# Approximate values from a learned model for materials that may not exist

With ML-r2SCAN+rVV10 with HSE06 band edges, we obtain for Os(0001) in contact with SiC(11−20) (4H type) an electron injection barrier of 1.7 eV.
Calculations on Pt3Sn(111) in contact with Sn-terminated orthorhombic perovskite-type CaSnO3(010) with ML-r2SCAN+rVV10 with HSE06 band edges yield an electron injection barrier of 1.9 eV.
Calculations on Tl(0001) in contact with rutile-type ZnF2(110) with ML-r2SCAN+rVV10 with HSE06 band edges yield an electron injection barrier of 0.6 eV.
With ML-r2SCAN+rVV10 with HSE06 band edges, we obtain for Ti(0001) on CeO2(110) (fluorite structure) an electron injection barrier of 0.6 eV.
Calculations on Os(0001) in contact with wurtzite-type AlN(10−10) with ML-r2SCAN+rVV10 with HSE06 band edges yield an electron injection barrier of 3.3 eV.
Calculations on Co(0001) in contact with HfO2(110) (polar orthorhombic hafnia type) with ML-r2SCAN+rVV10 with HSE06 band edges yield an electron injection barrier of 2.8 eV.
With ML-r2SCAN+rVV10 with HSE06 band edges, we obtain for Cd(0001) in contact with olivine-type Mg2SiO4(100) an electron injection barrier of 3.2 eV.
With ML-r2SCAN+rVV10 with HSE06 band edges, we obtain for Au(111) in contact with rhombohedral perovskite-type LaAlO3(10−10) an electron injection barrier of 2.6 eV.
With ML-r2SCAN+rVV10 with HSE06 band edges, we obtain for Co(0001) on In2O3(0001) (corundum structure) an electron injection barrier of -0.3 eV.
With ML-r2SCAN+rVV10 with HSE06 band edges, we obtain for In(101) in contact with rock salt-type KBr(110) an electron injection barrier of 2.2 eV.
With ML-r2SCAN+rVV10 with HSE06 band edges, we obtain for Al3Sc(111) on NaTaO3(010) (orthorhombic perovskite structure) an electron injection barrier of 0.1 eV.
With ML-r2SCAN+rVV10 with HSE06 band edges, we obtain for Pd(111) on Ta3N5(110) (pseudobrookite structure) an electron injection barrier of 0.8 eV.
Calculations on Pb(001) in contact with Hf-terminated orthorhombic perovskite-type SrHfO3(010) with ML-r2SCAN+rVV10 with HSE06 band edges yield an electron injection barrier of 2.5 eV.
Calculations on Tl(0001) on Nb2O5(111) (B-type pentoxide structure) with ML-r2SCAN+rVV10 with HSE06 band edges yield an electron injection barrier of 0.5 eV.
Calculations on TiAl(101) in contact with SiO2(111) (α-cristobalite type) with ML-r2SCAN+rVV10 with HSE06 band edges yield an electron injection barrier of 3.9 eV.
With ML-r2SCAN+rVV10 with HSE06 band edges, we obtain for Mo(110) on Ta2O5(110) (B-type pentoxide structure) an electron injection barrier of 1.0 eV.
Calculations on Pd(001) in contact with SiC(110) (zinc blende type) with ML-r2SCAN+rVV10 with HSE06 band edges yield an electron injection barrier of 0.9 eV.
Calculations on Au(111) in contact with wurtzite-type GaN(10−10) with ML-r2SCAN+rVV10 with HSE06 band edges yield an electron injection barrier of 1.6 eV.
Calculations on Na(110) in contact with orthorhombic perovskite-type LaGaO3(120) with ML-r2SCAN+rVV10 with HSE06 band edges yield an electron injection barrier of 1.6 eV.
Calculations on Re(0001) in contact with berlinite-type GaPO4(01−12) with ML-r2SCAN+rVV10 with HSE06 band edges yield an electron injection barrier of 2.6 eV.
With ML-r2SCAN+rVV10 with HSE06 band edges, we obtain for Fe(110) in contact with rock salt-type LiF(001) an electron injection barrier of 5.7 eV.
Calculations on Zn(0001) in contact with rock salt-type ScN(001) with ML-r2SCAN+rVV10 with HSE06 band edges yield an electron injection barrier of -0.2 eV.
Calculations on Al(001) in contact with Zr-terminated orthorhombic perovskite-type SrZrO3(101) with ML-r2SCAN+rVV10 with HSE06 band edges yield an electron injection barrier of 1.3 eV.
With ML-r2SCAN+rVV10 with HSE06 band edges, we obtain for Al(111) in contact with orthorhombic perovskite-type LaScO3(001) an electron injection barrier of 1.7 eV.